ML-r2SCAN gives dilute-limit W incorporation in hexagonal elemental ruthenium [P63/mmc] a solution enthalpy referenced to the pure solute element of -0.19 eV.
ML-r2SCAN predicts that amorphous Si62Y31Ta7 oxynitride with 5% N (remark: a learned potential made the glass) has a ΔE_form of -3.07 eV atom⁻¹.
ML-r2SCAN+rVV10 with HSE06 band edges gives Ce(001) on ZnF2(100) (rutile structure) an n-type Schottky barrier height of 0.65 eV.
ML-r2SCAN predicts that a (001)-oriented monoclinic MgNZn surface [C2/m] has an E_surf of 0.80 J m⁻².
ML-r2SCAN+rVV10 gives rhombohedral Ti6Te2C3S4 [R-3m] a plasma frequency of 2.33 eV.
ML-r2SCAN+rVV10 with HSE06 band edges predicts that R-3m PtCoO2(0001)/F-43m GaAs(100) (remark: this method failed a lab check) has an n-type Schottky barrier height of 0.86 eV.
ML-r2SCAN predicts that Tm2Mn2O7 [Fd-3m] has a shear modulus of elasticity of 128 GPa.
ML-HSE06 predicts that a (110)-oriented cubic Ni2Tc(CN)8 surface [F-43m] (from the bulk band edges) has a valence band maximum below the vacuum level of 7.53 eV.